A fitted model's guesses for known or invented materials (not first-principles results):

Formula, Space group, Case, Method, Remark, Result
1L ZrS2/HfSiS interface, -, -, ML-r2SCAN+rVV10 with HSE06 band edges, this method failed a lab check, n-type SBH 0.26 eV
rhombohedral Al3Ba3N5, "R3m, no. 160", -, ML-r2SCAN, -, static dielectric constant 21.0
Ac2RbSbSe5, Pnma, -, ML-r2SCAN+rVV10, -, predicted Eg 1.67 eV
Tb3OsO7, Cmcm, "(111) surface, from the bulk band edges", ML-HSE06, 4f levels left out, ionization potential 6.39 eV
amorphous Sb32Ge11Se45S12, -, -, an ML model of a learned potential, -, density 4.73 g/cm^3
amorphous Ge25Sn21Se54, -, -, ML-r2SCAN, a learned potential made the glass, low-frequency dielectric constant 25.7
Mn3Ta on an amorphous Al2O3 substrate, -, -, ML-r2SCAN, a learned potential made the glass, rigid work of separation 2.63 J/m²
In2AsP(110)/ZrB12 interface, -, -, ML-r2SCAN, -, interfacial energy 1.56 J/m²
1L ZrSe3/Sb(01-12) interface, -, -, ML-r2SCAN+rVV10, -, unrelaxed W_sep 0.47 J/m²
"CaxPb1−xSnO3 (x = 0.5)/LaxBi1−xYO3 (x = 0.5), (001) orientation, at the in-plane lattice constant of BaSnO3", -, -, an ML model of a dielectric-dependent hybrid+SOC, this method failed a lab check, valence band offset ΔEv (positive if lower in La0.5Bi0.5YO3) -0.41 eV
triclinic BaB2Te2PdS2, "P1, no. 1", "B/Ba site exchange, charge: 0", ML-r2SCAN, -, antisite pair formation energy (nearby sites) 4.76 eV
monoclinic HfTi2C, "C2/m, no. 12", -, ML-r2SCAN, -, electron-phonon resistivity at 300 K 55 μΩ·cm
GaSe(0001) (P63/mmc)/orthorhombic Ag2BaSnSe4(001) interface, -, -, ML-r2SCAN+rVV10 with HSE06 band edges, -, valence band offset ΔEv (positive if lower in Ag2BaSnSe4) -0.65 eV
orthorhombic HfCeO3, "Pnma, no. 62", "neutral hafnium monovacancy, Hf-rich conditions", ML-r2SCAN+U, -, energy of formation 2.00 eV
orthorhombic Au6Rh2PtBi2Cd3, "Cmce, no. 64", -, ML-r2SCAN, -, modulus of elasticity in shear 28.7 GPa
tetragonal PaMg7O8, "P42/mnm, no. 136", -, ML-r2SCAN+U, -, modulus of elasticity in shear 103 GPa
"glassy Ge–As–Te–Se (4 at.% Ge, 53 at.% As, 4 at.% Te and 39 at.% Se)", -, -, an ML model of a learned potential, -, density 4.37 g/cm^3
cubic ScSb(100)/tetragonal Ba2HfS4(001) interface, -, -, ML-r2SCAN+rVV10, this method failed a lab check, work of separation W_sep 0.60 J/m²
KTP-type RTP, -, -, ML-r2SCAN, -, electron effective mass 9.0 mₑ
triclinic Cd10As3P3O24F2 (100) surface, "P-1, no. 2", from the bulk band edges, ML-r2SCAN, -, ionization potential 7.28 eV
tetragonal Be2CaP2 (211) surface, "I4/mcm, no. 140", -, ML-r2SCAN, -, surface energy σ 0.68 J/m²
tetragonal InSi3Tc2Ir7Pt (100) surface, "P-4m2, no. 115", -, ML-r2SCAN, -, E_ads(N) from r2SCAN -0.77 eV
Mn2HfO6, C2/m, -, ML-r2SCAN+U, -, electron effective mass 1.76 mₑ
CuAl3O5, P21/c, (010) surface, ML-r2SCAN, -, ionization potential 4.81 eV